Calculated results with some random noise added

approximate HSE gives a N–Si defect pair (NO–SiSc) in cubic Sc₂O₃ a (4+/3+) thermodynamic transition level above the valence band edge of 1.88 eV. approximate HSE predicts that a Ba–Ta defect pair (BaHf–TaHf) in monoclinic HfO₂ [P2₁/c] has a (2-/3-) thermodynamic transition level above the valence band edge of 5.15 eV. approximate HSE predicts that a Mg–N defect pair (MgCu–NO) in cubic Cu₂O [Pn-3m] (remark: Mg_Cu–N_O(+1) has rearranged away from the named sites; Mg_Cu–N_O(0) has rearranged away from the named sites) has a (1+/0) thermodynamic transition level above the valence band edge of 0.14 eV. approximate HSE gives a F–F defect pair (FO–FO) in cubic Y₂O₃ [Ia-3] a (0/1-) thermodynamic transition level above the valence band edge of 5.08 eV. approximate HSE predicts that a vacancy–H defect pair (Vac_{Mg}–Hᵢ) in rock-salt MgO has a (1-/3-) thermodynamic transition level above the valence band edge of 6.3 eV. approximate HSE predicts that C on B's site next to Si on B's site in h-BN [P63/mmc] has a (0/1-) thermodynamic transition level above the valence band edge of 4.6 eV. approximate HSE predicts that Ga on Al's site next to Ti on Al's site in wurtzite AlN [P63mc] has a (1+/0) thermodynamic transition level above the valence band edge of 4.06 eV. approximate HSE predicts that a Ga–In defect pair (GaGe–InGe) in diamond-cubic Ge [Fd-3m] has a (0/1-) thermodynamic transition level above the valence band edge of 0.24 eV. approximate HSE predicts that a F–Y defect pair (FO–YAl) in α-Al₂O₃ (remark: some electrons of F_O–Y_Al(-2) may be the host's own) has a (1-/2-) thermodynamic transition level above the valence band edge of 7.45 eV. approximate HSE predicts that Sb on Si's site next to interstitial Si in diamond cubic Si [Fd-3m] has a (3+/2+) thermodynamic transition level above the valence band edge of 0.47 eV. approximate HSE gives a Mg–vacancy defect pair (MgAl–VAl) in rhombohedral perovskite LaAlO₃ a (2-/4-) thermodynamic transition level above the valence band edge of 1.94 eV. approximate HSE gives an Al–W defect pair (AlHf–WHf) in monoclinic ordered Hf₀.₅Zr₀.₅O₂ [Pc] (an ordered alloy) a (0/1-) thermodynamic transition level above the valence band edge of 3.83 eV. approximate HSE predicts that a N–F defect pair (N_{O}–Fᵢ) in monoclinic InGaZnO₄ [P2/m] (an ordered alloy) (remark: N_O–F_i can rearrange into a lower defect) has a (1-/2-) thermodynamic transition level above the valence band edge of 2.22 eV. approximate HSE predicts that a vacancy–vacancy defect pair (VO–VZr) in zircon-type ZrSiO₄ (remark: the host may rearrange around v_O–v_Zr(+3); v_O–v_Zr(+3) may not be converged; the host may rearrange around v_O–v_Zr(+2); v_O–v_Zr(+2) may not be converged) has a (3+/2+) thermodynamic transition level above the valence band edge of 0 eV. approximate HSE gives Al on Zr's site next to Ca on Zr's site in monoclinic ZrO2 [P21/c] (remark: the host may rearrange around Al_Zr–Ca_Zr(-1)) a (1-/3-) thermodynamic transition level above the valence band edge of 1.9 eV. approximate HSE predicts that a Se–H defect pair (Se_{S}–Hᵢ) in 2H-MoS₂ [P6₃/mmc] has a (1+/0) thermodynamic transition level above the valence band edge of 1.09 eV.